Surrogate-model predictions

{"compound": "film of bcc Nb(110) on rhombohedral KYS2(10-14)", "method": "ML-predicted r²SCAN+rVV10", "remark": "this method failed a lab check: work of separation", "work of separation (WoS) [J/m2]": 1.21}
{"compound": "film of B2 TbMg(110) on hexagonal Zr(0001)", "method": "ML-predicted r²SCAN+rVV10", "work of separation (WoS) [J/m2]": 2.32}
{"compound": "film of cubic ThN(100) on pyrochlore Bi2Ir2O7(100)", "method": "ML-predicted r²SCAN+rVV10", "work of separation (WoS) [J/m2]": 4.29}
{"compound": "film of tetragonal TiAl3(001) on hexagonal NiSb(10-11)", "method": "ML-predicted r²SCAN+rVV10", "work of separation (WoS) [J/m2]": 3.12}
{"compound": "Fd-3m YIr2(100) on Pnma GeSe(001)", "method": "ML-predicted r²SCAN+rVV10", "remark": "this method failed a lab check: work of separation", "work of separation (WoS) [J/m2]": 2.36}
{"compound": "film of orthorhombic RuB2(001) on δ-NbN(100)", "method": "ML-predicted r²SCAN+rVV10", "work of separation (WoS) [J/m2]": 2.66}
{"compound": "film of hexagonal Ho(0001) on cubic BP(111)B", "method": "ML-predicted r²SCAN+rVV10", "remark": "this method failed a lab check: work of separation", "work of separation (WoS) [J/m2]": 3.48}
{"compound": "film of orthorhombic Na2PtO2(011) on rhombohedral KErS2(10-14)", "method": "ML-predicted r²SCAN+rVV10", "work of separation (WoS) [J/m2]": 0.62}